# Values estimated by a neural network for real and hypothetical materials (not calculations)

ML-r²SCAN run on Ag3Bi on a HfO2 substrate (remark: a learned potential made the glass) finished: rigid work of separation = 0.40 J/m²